Estimated by a model fitted to DFT

## polar orthorhombic hafnium(IV) oxide, As interstitial migration, 1+ charge state
ML-DFT (r2SCAN) results
migration barrier: 1.29 eV